# Predictions of a model fitted to DFT for known or invented materials (not first-principles results)

[ML-LDA] NaTi2Se2S in Cmc21: shear modulus = 31.8 GPa
[ML-r²SCAN+rVV10] HfSe2 monolayer on a TaN(110) electrode: work of adhesion W_adh for rigid separation = 1.58 J m-2
[ML-r²SCAN+U] LaFeTe2O8 in P-1, 300 K: lattice thermal conductivity without isotope scattering = 2.34 W m-1 K-1
[ML-r2SCAN] (Ga,Sr)O_x-inserted amorphous SiO2/HfO2 (inserted cations: 75% Ga, 25% Sr) (remark: a learned potential made the glass; this method failed a lab check; the HfO2 is largely crystalline): threshold voltage shift ΔV_th = -0.316 V
[ML-r2SCAN] Ta5Si3/ZnS(110): interfacial energy = 1.36 J m-2
[ML-r2SCAN] VPd6Sc in P4/mmm: plasma energy = 3.22 eV
[ML-r2SCAN] melt-quenched amorphous As-Te-Zr-Bi (33 at.% Te, 29 at.% Zr and 5 at.% Bi, balance As) (remark: a learned potential made the glass): ε_s = 24.1
[ML-r²SCAN+rVV10] RbAlSiO4 in Pna21: E_form = -3.04 eV/atom